compound & method & areal energy density of the interface [J m⁻²] \\
\hline
ScB2 on InGaAs2(001) & ML-r2SCAN & 0.8 \\
HfCo on a Si (111) substrate & ML-r2SCAN & 0.4 \\
PdTe on a GaN (000-1) substrate & ML-r2SCAN & 1.4 \\
Tm on a BAs (001) substrate & ML-r2SCAN & -1.8 \\
TiNi2Ga on Si(110) & ML-r2SCAN & 0.3 \\
NiB on a GaAs (001) substrate & ML-r2SCAN & 1.1 \\
K on β-Ga2O3(100) & ML-r2SCAN & -1.2 \\
YPb$_3$ on a Ga$_2$AsP (001) substrate & ML-r2SCAN & 0.0 \\
Y$_5$Ge$_3$ on a ZnTe (001) substrate & ML-r2SCAN & -0.6 \\
Nb2Se3 on F-terminated diamond(110) & ML-r2SCAN & -3.8 \\
Co2Si on 4H-SiC(000-1) & ML-r2SCAN & 1.9 \\
ScPd on AlGaAs2(110) & ML-r2SCAN & 0.1 \\
RhSi on a BeTe (001) substrate & ML-r2SCAN & 1.5 \\
Mo$_3$Os on a ZnS (110) substrate & ML-r2SCAN & 1.5 \\
VIr on a CdS (0001) substrate & ML-r2SCAN & 0.9 \\
W$_2$B on a Si (111) substrate & ML-r2SCAN & 1.6 \\
InP$_3$ on an AlGaN$_2$ (000-1) substrate & ML-r2SCAN & 1.7 \\
TiRu on an InP (001) substrate & ML-r2SCAN & 0.6 \\
VB on an α-Ga$_2$O$_3$ (0001) substrate & ML-r2SCAN & -0.2 \\
LaPt$_2$ on an InAs (110) substrate & ML-r2SCAN & 0.2 \\
Mo2S3 on β-Ga2O3(010) & ML-r2SCAN & 1.4 \\
Zr2Pd on Ge(001) & ML-r2SCAN & -0.5 \\
CoSi on a CdZnTe$_2$ (110) substrate & ML-r2SCAN & 1.8 \\
TiCr$_2$ on an AlGaSb$_2$ (110) substrate & ML-r2SCAN & 0.6 \\